Output of a DFT surrogate for possibly hypothetical materials (not calculations)

ML-r2SCAN+rVV10 run on C13H13ClAuP2O2 (P-1, triclinic) finished: predicted electronic band gap = 3.20 eV
ML-r2SCAN run on Mg3Cu3Ir2 (Pmm2, orthorhombic) finished: predicted electronic band gap = 0.00 eV
ML-r2SCAN run on Nb5In2 (I4/mmm) finished: predicted electronic band gap = 0.00 eV
ML-r2SCAN run on NaMgWN3 (C2/m, monoclinic) finished: predicted electronic band gap = 2.27 eV